Surrogate-model predictions

diamond-cubic carbon [Fd-3m, No. 227], vacancy-mediated Ti diffusion on the C sublattice, q = -2 | estimated DFT-r2SCAN | migration barrier: 8.04 eV
BeO [P63mc], Pt migration by the interstitial mechanism, wurtzite, charge 0 | estimated DFT-r2SCAN | migration barrier: 1.01 eV
Si2N2O [Cmc21], Lu migration by the interstitial mechanism, orthorhombic, charge +3 | ML-DFT-HSE06 | migration barrier: 1.25 eV
zinc blende boron monoarsenide [F-43m, No. 216], interstitial vanadium diffusion, q = +1 | surrogate DFT-HSE06 | migration barrier: 2.3 eV
diamond-cubic germanium [Fd-3m, No. 227], Ga_i migration, q = +3 | estimated DFT-r2SCAN | migration barrier: 0.81 eV
Si [Fd-3m], C migration by the interstitial mechanism, diamond-cubic, charge +2 | surrogate DFT-r2SCAN | migration barrier: 0.77 eV
corundum aluminum(III) oxide [R-3c, No. 167], As_i migration, q = +1 | ML-DFT-r2SCAN | migration barrier: 2.15 eV
bixbyite yttrium sesquioxide [Ia-3, No. 206], Ti_i migration, q = +1 | ML-estimated DFT-r2SCAN | migration barrier: 1.9 eV